Machine-learning estimates, not calculations

crystal	theory	remark	work of separation [J/m²]
P-3m1 ZrSe2(0001) with a P6_3/mmc WSe2(0001) overlayer	surrogate r²SCAN+rVV10	-	0.31
Pmc2_1 ScAlN2(010) [wurtzite (10-10)] with an Im-3m Li(110) overlayer	surrogate r²SCAN+rVV10	this method failed a lab check: work of separation	1.53
Pnma Cr3C(011) with a Pm-3m TbHg(100) overlayer	surrogate r²SCAN+rVV10	-	3.83
Pm-3m ScPt3(100) on I-4 ZnGa2Te4(100)	surrogate r²SCAN+rVV10	this method failed a lab check: work of separation	1.64
R-3m AgInO2(01-12) with a Fm-3m LaTe(100) overlayer	surrogate r²SCAN+rVV10	this method failed a lab check: work of separation	2.01
Pnnm NiSb2(101) on P213 FeSi(110)	surrogate r²SCAN+rVV10	this method failed a lab check: work of separation	2.12
F-43m AlAs(111)B with a Cmcm La3TaO7(110) overlayer	surrogate r²SCAN+rVV10	-	2.17
Fm-3m Pt(100) with a R-3m Y2C(0001) overlayer	surrogate r²SCAN+rVV10	-	4.88
Fm-3m PbTe(110) with a Fd-3m ZrW2(110) overlayer	surrogate r²SCAN+rVV10	this method failed a lab check: work of separation	2.2
Pbam Ca2SnO4(101) with a P6_3/mmc Ru(10-10) overlayer	surrogate r²SCAN+rVV10	this method failed a lab check: work of separation	1.55
Cmcm YSi(001) on P63/mcm Hf5Al3N(10-10)	surrogate r²SCAN+rVV10	-	2.17
Fm-3m Cs2SnCl6(100) with a Fd-3m LaNi2(100) overlayer	surrogate r²SCAN+rVV10	this method failed a lab check: work of separation	1.9